Surrogate-model predictions

Q: What does surrogate hybrid DFT (HSE06) give for Mn at an interstitial site adjacent to an Al substitutional on Ge (Mn<sub>i</sub>–Al<sub>Ge</sub>) in alpha-quartz GeO<sub>2</sub> (P3<sub>1</sub>21)?
A: The pair binding energy for Al<sub>Ge</sub><sup>-</sup> + Mn<sub>i</sub><sup>+</sup> ⇌ (Al<sub>Ge</sub>–Mn<sub>i</sub>)<sup>0</sup> (> 0 is attractive) is 1.27 eV.